Estimates for ideal, clean interfaces

Pm-3m Ba3SnO(100) on P63/mmc Ta2GaC(0001) | ML-predicted r²SCAN+rVV10 | separation work: 2.09 J/m^2
potassium(110)–lithium chloride (110) interface | ML-predicted r²SCAN+rVV10 (remark: this method failed a lab check: a work of adhesion's change between two substrates) | ideal work of separation (W_sep): 0.33 J/m^2
film of AuZn(110) (Pm-3m) on antimony(0001) (R-3m) | ML-predicted r²SCAN+rVV10 | separation work: 0.76 J/m^2
film of Co2MnGa(100) (Fm-3m) on Ta5B6(010) (Cmmm) | ML-predicted r²SCAN+rVV10 | separation work: 5.53 J/m^2
film of dimolybdenum carbide (010) (Pbcn) on nickel carbide (10-14) (R-3c) | ML-predicted r²SCAN+rVV10 | separation work: 4.92 J/m^2
film of trinickel phosphide (110) (I-4) on SrNiF6(11-20) (R-3m) | ML-predicted r²SCAN+rVV10 (remark: this method failed a lab check: work of separation) | separation work: 1.57 J/m^2
film of ditungsten carbide (010) (Pbcn) on copper(111) (Fm-3m) | ML-predicted r²SCAN+rVV10 | separation work: 4.03 J/m^2
Fm-3m Ir(110) on R-3m KHoS2(0001) | ML-predicted r²SCAN+rVV10 (remark: this method failed a lab check: work of separation) | separation work: 0.67 J/m^2